Approximate values: calculated results with some random noise added.

For the grain boundary segregation free energy for N in Al at 700 K, the approximate r²SCAN value is -0.35 eV.
When silver in cobalt at 900 K is treated with approximate r²SCAN, the grain boundary segregation free energy is -0.71 eV.
For reference, the approximate r²SCAN grain boundary segregation free energy for fluorine in hexagonal close-packed cobalt at 550 K is -0.71 eV.
Question: For lithium in cobalt at 450 K, what is the grain boundary segregation free energy in approximate r²SCAN? Answer: -0.5 eV.
The grain boundary segregation free energy that approximate r²SCAN assigns to titanium in silver at 450 K is -0.06 eV.
With approximate r²SCAN, the grain boundary segregation free energy for oxygen in titanium at 700 K is about 0.17 eV.
Method: approximate r²SCAN; property: grain boundary segregation free energy; structure: rhenium in copper at 650 K; value: -0.37 eV.
The approximate r²SCAN number for the grain boundary segregation free energy of gold in palladium at 800 K is 0.0 eV.
